AsNiO₆Sb (No. 163) by ML-r2SCAN+U+rVV10 → predicted VBM–CBM gap 2.89 eV
In0.375Al0.625As0.625P0.375/Al0.4375Ga0.5625Sb on GaAs(001) by ML-HSE06+SOC (remark: this method failed a lab check) → valence-band offset (first layer minus the second layer) -1.37 eV
a-(Ta₂O₅)₀.₄₆₁(Bi₂O₃)₀.₂₇₈(TiO₂)₀.₂₆₁ by ML-r2SCAN (remark: a learned potential made the glass) → static dielectric constant 24.3
(110)-oriented Ge₄Ni₄Sr₃ surface (No. 217) by ML-r2SCAN → specific surface energy 1.04 J/m²
AgAs₄Br₇Nd₄S₆ (No. 14) by ML-r2SCAN+rVV10 (remark: 4f levels left out) → predicted VBM–CBM gap 1.78 eV
interface between NiSi and GaAs(110) by ML-r2SCAN → energy per unit interface area 1.31 J/m²
Cd₁₀S₃Se₉Sr₂ (No. 12), 300 K by ML-r2SCAN → lattice thermal conductivity without isotope scattering 1.02 W/(m·K)
Ba3Ca11Tl2Sb14 (Pm) by ML-HSE06 → predicted VBM–CBM gap 0.17 eV